non-crystalline In0.75Ge0.25O1.63 / ML-r2SCAN+rVV10 (remark: a learned potential made the glass) / formation energy: -1.78 eV atom⁻¹
non-crystalline Zn0.44In0.28Sn0.22Ge0.06O1.42 / ML-r2SCAN+rVV10 (remark: a learned potential made the glass) / formation energy: -1.69 eV atom⁻¹
non-crystalline Te0.45Ge0.42As0.08Sb0.05 / ML-r2SCAN+rVV10 (remark: a learned potential made the glass) / formation energy: 0.08 eV atom⁻¹
amorphous P50Al47Ge3 oxide / ML-r2SCAN+rVV10 (remark: a learned potential made the glass) / formation energy: -2.75 eV atom⁻¹
amorphous Sn56Ga34Ti10 oxide / ML-r2SCAN+rVV10 (remark: a learned potential made the glass) / formation energy: -1.97 eV atom⁻¹
non-crystalline Te0.43Ge0.41S0.16 / ML-r2SCAN+rVV10 (remark: a learned potential made the glass) / formation energy: -0.01 eV atom⁻¹
non-crystalline silicon lutetium aluminum oxynitride (Lu/(Si+Lu+Al) = 0.24, Al/(Si+Lu+Al) = 0.09, N/(N+O) = 0.22) / ML-r2SCAN+rVV10 (remark: a learned potential made the glass) / formation energy: -2.70 eV atom⁻¹
amorphous Zr75P25 / ML-DFT (r2SCAN) (remark: a learned potential made the glass) / formation energy: -0.71 eV atom⁻¹
non-crystalline Ge0.41Sn0.38Mg0.21O1.79 / ML-r2SCAN+rVV10 (remark: a learned potential made the glass) / formation energy: -1.92 eV atom⁻¹
non-crystalline Al0.34Sr0.28Hf0.2Ti0.18O1.55 / ML-r2SCAN+rVV10 (remark: a learned potential made the glass) / formation energy: -3.41 eV atom⁻¹
amorphous Hf61Ni39 oxide / ML-r2SCAN+rVV10 (remark: a learned potential made the glass) / formation energy: -3.17 eV atom⁻¹
non-crystalline W0.67Se0.25Sb0.08 / ML-r2SCAN+rVV10 (remark: a learned potential made the glass) / formation energy: 0.20 eV atom⁻¹
amorphous Zr55Hf20La13Si12 oxide / ML-r2SCAN+rVV10 (remark: a learned potential made the glass) / formation energy: -3.62 eV atom⁻¹
amorphous Fe55Na26B19 oxynitride with 16% N / ML-r2SCAN+rVV10 (remark: a learned potential made the glass) / formation energy: -1.87 eV atom⁻¹
a-Fe0.59Co0.41 / ML-DFT (r2SCAN) (remark: a learned potential made the glass) / formation energy: 0.05 eV atom⁻¹
non-crystalline aluminum silicon calcium oxynitride (Si/(Al+Si+Ca) = 0.22, Ca/(Al+Si+Ca) = 0.21, N/(N+O) = 0.08) / ML-r2SCAN+rVV10 (remark: a learned potential made the glass) / formation energy: -3.04 eV atom⁻¹